At the ML-r²SCAN level, a neutral vacancy on the oxygen sublattice (V<sub>O</sub>) in Rb<sub>2</sub>TiGe<sub>3</sub>O<sub>9</sub> in P6<sub>3</sub>/m (O-rich) shows a formation energy of 3.3 eV.
At the ML-r²SCAN level, a neutral Cu vacancy in CsCu2NbSe4 in Ama2 (Cu-rich) shows a formation energy of 1.2 eV.
According to ML-r²SCAN, a neutral vacancy on the silver sublattice (V<sub>Ag</sub>) in AgBeGaSe<sub>3</sub> in Cc (Ag-rich) has a formation energy of 0.7 eV.
At the ML-r²SCAN level, a neutral vacancy on the zinc sublattice (V<sub>Zn</sub>) in MgHfPdZn in F-43m (Zn-rich) shows a formation energy of 1.2 eV.
According to ML-r²SCAN, a neutral vacancy on the erbium sublattice (V<sub>Er</sub>) in Er<sub>4</sub>Ni<sub>7</sub>Ge<sub>6</sub> in Im-3m (Er-rich) has a formation energy of 3.7 eV.
According to ML-r²SCAN, a neutral N vacancy in Y6MgZrTa2Cd2N3 in P4/mmm (N-rich) has a formation energy of 4.5 eV.
At the ML-r²SCAN level, a neutral vacancy on the oxygen sublattice (V<sub>O</sub>) in BaSnO<sub>3</sub> in Pm-3m (O-rich) shows a formation energy of 4.2 eV.
At the ML-r²SCAN level, a neutral vacancy on the cadmium sublattice (V<sub>Cd</sub>) in K<sub>4</sub>CdSbP in R3m (Cd-rich) shows a formation energy of 1.3 eV.
According to ML-r²SCAN, a neutral Pd vacancy in SnPdGe2 in Immm (Pd-rich) has a formation energy of 1.8 eV.
At the ML-r²SCAN level, a neutral vacancy on the zirconium sublattice (V<sub>Zr</sub>) in ordered Hf<sub>0.875</sub>Zr<sub>0.125</sub>O<sub>2</sub> in P-1 (Zr-rich) shows a formation energy of 15.7 eV.
At the ML-r²SCAN level, a neutral Bi vacancy in CaBi2Nb2O9 in Cmc21 (Bi-rich) shows a formation energy of 6.3 eV.
At the ML-r²SCAN level, a neutral vacancy on the aluminum sublattice (V<sub>Al</sub>) in BeAl<sub>2</sub>C<sub>2</sub> in P-3m1 (Al-rich) shows a formation energy of 4.2 eV.
At the ML-r²SCAN level, a neutral vacancy on the magnesium sublattice (V<sub>Mg</sub>) in 1:2 ordered perovskite Ba<sub>3</sub>MgNb<sub>2</sub>O<sub>9</sub> (Mg-rich) shows a formation energy of 9.5 eV.
According to ML-r2SCAN+rVV10, a neutral vacancy on the sulfur sublattice (V<sub>S</sub>) in Cu<sub>2</sub>AuPS<sub>4</sub> in I-42m (S-rich) has a formation energy of 1.4 eV.
According to ML-r²SCAN, a neutral vacancy on the cobalt sublattice (v<sub>Co</sub>) in V<sub>2</sub>Co<sub>5</sub> in C2/m (Co-rich) has a formation energy of 1.9 eV.
At the ML-r²SCAN level, a neutral O vacancy in Zn4Cr3CdCu6O20 in P-1 (O-rich) shows a formation energy of 2.1 eV.
According to ML-r2SCAN+rVV10, a neutral vacancy on the nitrogen sublattice (V<sub>N</sub>) in C<sub>5</sub>H<sub>5</sub>Ag<sub>2</sub>Cl<sub>2</sub>NS in P2<sub>1</sub>/c (N-rich) has a formation energy of 2.1 eV.
At the ML-r²SCAN level, a neutral Pt vacancy in CuPt in P4/mmm (Pt-rich) shows a formation energy of 1.6 eV.
According to ML-r²SCAN, a neutral vacancy on the nitrogen sublattice (V<sub>N</sub>) in ScZr<sub>3</sub>C<sub>3</sub>N in R3m (N-rich) has a formation energy of 3.3 eV.
According to ML-r2SCAN+rVV10, a neutral vacancy on the sulfur sublattice (V<sub>S</sub>) in ordered W<sub>0.875</sub>Mo<sub>0.125</sub>S<sub>2</sub> in P-6m2 (S-rich) has a formation energy of 3.1 eV.
According to ML-r2SCAN+rVV10, a neutral vacancy on the zinc sublattice (V<sub>Zn</sub>) in ordered Cd<sub>0.5</sub>Zn<sub>0.5</sub>Se in I-42d (Zn-rich) has a formation energy of 3.8 eV.
According to ML-r²SCAN, a neutral vacancy on the selenium sublattice (V<sub>Se</sub>) in Sr<sub>4</sub>P<sub>2</sub>Se in I-42d (Se-rich) has a formation energy of 5.0 eV.
According to ML-r²SCAN, a neutral Mg vacancy in YMgSc2Se4 in P4/mmm (Mg-rich) has a formation energy of -0.2 eV.
At the ML-r2SCAN+rVV10 level, a neutral Te vacancy in AgSr4BiTe3 in P4/nmm (Te-rich) shows a formation energy of 4.3 eV.
According to ML-r²SCAN, a neutral O vacancy in SrCu(CO3)Br2 in Pbcm (O-rich) has a formation energy of 3.9 eV.
At the ML-r²SCAN level, a neutral vacancy on the oxygen sublattice (V<sub>O</sub>) in OAuIr in Pnma (O-rich) shows a formation energy of 1.9 eV.
At the ML-r²SCAN level, a neutral La vacancy in La9MgIn2 in P4/mmm (La-rich) shows a formation energy of 1.0 eV.
According to ML-r²SCAN, a neutral vacancy on the rhenium sublattice (V<sub>Re</sub>) in Re<sub>2</sub>IrAl<sub>2</sub> in I4/mmm (Re-rich) has a formation energy of 2.0 eV.
According to ML-r²SCAN, a neutral vacancy on the arsenic sublattice (V<sub>As</sub>) in Ag<sub>2</sub>AsSe<sub>3</sub> in P2<sub>1</sub>/c (As-rich) has a formation energy of 1.5 eV.
According to ML-r2SCAN+rVV10, a neutral vacancy on the sodium sublattice (V<sub>Na</sub>) in K<sub>2</sub>Na<sub>4</sub>Al<sub>6</sub>Se<sub>9</sub>S<sub>3</sub> in Cm (Na-rich) has a formation energy of 3.2 eV.
At the ML-r²SCAN level, a neutral vacancy on the sulfur sublattice (V<sub>S</sub>) in BaPrSn<sub>2</sub>S<sub>6</sub> in Pmc2<sub>1</sub> (S-rich) shows a formation energy of 1.2 eV.
At the ML-r²SCAN level, a neutral vacancy on the gallium sublattice (V<sub>Ga</sub>) in Ba<sub>2</sub>Pt<sub>6</sub>GaSn in C2/m (Ga-rich) shows a formation energy of 2.5 eV.